Approximate values: calculated results with some random noise added.

Q: What is the approximate HSE06 complex binding energy (positive means attraction) for neutral defects for a nearest-neighbor F(O)–V(La) pair in A-lanthana (remark: the host may rearrange around F_O–v_La(0); F_O–v_La can rearrange into a lower defect; a level of F_O(0) may be missing; the host may rearrange around v_La(0))? A: about 4.5 eV.
Approximate r2SCAN (0/-1) acceptor level above the valence band for a nearest-neighbor Sc(Hf)–Sr(Hf) pair in monoclinic hafnia (remark: the host may rearrange around Sc_Hf–Sr_Hf(0); the host may rearrange around Sc_Hf–Sr_Hf(-1)): 0.57 eV.
Entry for monolayer MoₓW₁₋ₓSe₂ (x = 0.5) stacked on monolayer MgAl₂Se₄ (remark: this method failed a lab check: barrier for holes): approximate r²SCAN+rVV10 with HSE06 band edges band offset VBM(MgAl₂Se₄) − VBM(Mo₀.₅W₀.₅Se₂) = 0.1 eV.
Q: What is the approximate r2SCAN Arrhenius activation energy for diffusion for diffusion of iridium-site vanadium via iridium vacancies in iridium (Ir)? A: about 4.65 eV.
Here the unrelaxed work of separation W_sep for monolayer MoS2 on In(001) is given by approximate r²SCAN+rVV10 as about 0.04 J/m².
For Ga on Sn's site next to Y on Sn's site in α-SnO (P4/nmm), the approximate HSE06 complex binding energy (positive means attraction) for (Ga(Sn)-Y(Sn))× formed from Ga(Sn)′ + Y(Sn)• is 0.57 eV.
Entry for indium occupying Ge or Si lattice sites at the interface of Si₀.₇₅Ge₀.₂₅ on (110)-oriented silicon (1.19×10¹⁴/cm²) (remark: the alloy is an ordered stand-in): approximate HSE06 interfacial segregation energy relative to bulk Si₀.₇₅Ge₀.₂₅ = 0.01 eV.
Result for a nearest-neighbor N(O)–S(O) pair in monoclinic hafnia (remark: the host may rearrange around N_O–S_O(+3); a level of N_O–S_O may be missing), approximate HSE06 level, metastable (+4/+3) transition level above the valence band: about 0.53 eV.
The entry for Hfᵢ migration in gallium(III) nitride (GaN) (net charge +4) (remark: In r2SCAN a form with the displaced host atom further from the guest, or the host further rearranged, lies up to 0.2 eV below the lowest compact form) records the approximate HSE06 migration barrier within the (0 0 1) plane as about 1.85 eV.
The value we adopt for the approximate r2SCAN partitioning energy (bulk AlAs minus bulk GaAs) of substitutional Ge on the Al or Ga site at the AlAs/GaAs(001) heterointerface (1.56×10¹⁴/cm²) is 0.0 eV.
Within the approximate r2SCAN approximation, the migration barrier within the (0 0 1) plane for Brᵢ migration in lanthana (La₂O₃) (P3̄m1, hexagonal, singly negative) takes the value about 1.0 eV.
According to approximate HSE06, the metastable (0/-1) acceptor level below the conduction band for Mg on Ga's site next to a vacancy of Ga in zinc-blende GaAs (F-43m) (remark: Mg_Ga–v_Ga(0) can rearrange into a lower defect; the host may rearrange around Mg_Ga–v_Ga(0); Mg_Ga–v_Ga can rearrange into a lower defect) equals 1.46 eV.
We report the approximate r²SCAN+rVV10 ideal work of separation (W_sep) for P6/mmm VB2(10-11) on P-3m1 SrMg2N2(0001) (remark: this method failed a lab check: work of separation) as 1.1 J/m².
Method: approximate r2SCAN; property: (+1/0) donor level above the valence band; structure: a nearest-neighbor La(Al)–Mg(Al) pair in sapphire (aluminum oxide) (remark: the host may rearrange around La_Al–Mg_Al(+1)); value: 0.40 eV.
For a nearest-neighbor C(B)–Hᵢ pair in c-boron nitride, approximate PBE0 gives the (+1/0) donor level above the valence band as 2.95 eV.
Note on PbS(111) with a BiF₃(100) overlayer: ideal work of separation (W_sep) with approximate r²SCAN+rVV10 is about 0.85 J/m².
The band offset CBM(K₀.₅Na₀.₅Ta₀.₂₅Nb₀.₇₅O₃) − CBM(BaZr₀.₂₅Ge₀.₇₅O₃) for the BaZrₓGe₁₋ₓO₃ (x = 0.25)/K₀.₅Na₀.₅Ta₀.₂₅Nb₀.₇₅O₃ heterojunction on a (001) K₀.₅Na₀.₅Ta₀.₂₅Nb₀.₇₅O₃ substrate (remark: this method failed a lab check: barrier for electrons), according to approximate dielectric-dependent hybrid+SOC, is about -1.04 eV.
